Compound; Symmetry; System; Functional; Remark; Result
Pu₂Al₆Ga₂Co; C2/m, No. 12; (111̄) surface; ML-RPBE; -; H adsorption energy (RPBE) -0.34 eV
C2/m NbAs2(20-1) on Fm-3m K2O(111); -; -; ML-r2SCAN+rVV10 with HSE06 band edges; this method failed a lab check; n-type barrier height 2.47 eV
Ta3CoGeB4Rh; P-43m; -; ML-r2SCAN, quasi-harmonic to first order; -; αV/3 at 300 K (r2SCAN) 6.2 ×10⁻⁶ K⁻¹
BaNb₂O₆; Pbam, No. 55; W-for-Nb substitution (W(Nb)), growth conditions giving the lowest defect formation energy; ML-r2SCAN with HSE06 band edges; further charges may be stable; defect formation energy at mid-gap -1.42 eV
LiSiGeBO₆; C2/c, No. 15; -; ML-r2SCAN+U and HSE06; -; static dielectric constant 7.2
monolayer SnSe2 on TaS2; -; -; ML-r2SCAN+rVV10 with HSE06 band edges; this method failed a lab check; n-type barrier height 0.92 eV
Ga₀.₆₈₇₅Al₀.₃₁₂₅N–In₀.₀₆₂₅Al₀.₆₈₇₅Ga₀.₂₅N heterointerface grown on ZnO(0001); -; -; ML-HSE06+SOC; this method failed a lab check; band offset VBM(first layer) − VBM(second layer) 0.17 eV
GaAs0.125P0.875/GaAs0.75Sb0.25 on InP(001); -; -; ML-HSE06+SOC; this method failed a lab check; band offset VBM(first layer) − VBM(second layer) -0.31 eV